Surrogate-model predictions

Calculations on a C atom occupying a Ga site next to an extra, interstitial O atom in wurtzite GaN with ML-estimated HSE06 yield a fixed-charge binding energy for C_Ga(+1) + O_i(+1) → C_Ga–O_i(+2) of 1.3 eV.